A fitted model's guesses for possibly hypothetical materials:

| compound | method | remark | electron barrier from the first layer into the second [eV] |
|---|---|---|---|
| junction between Cd₀.₉₃₇₅Mg₀.₀₆₂₅Se₀.₅₆₂₅Te₀.₄₃₇₅ and Hg₀.₆₂₅Mg₀.₃₇₅Se grown on GaSb(110) | ML-HSE06+SOC | this method failed a lab check | -0.69 |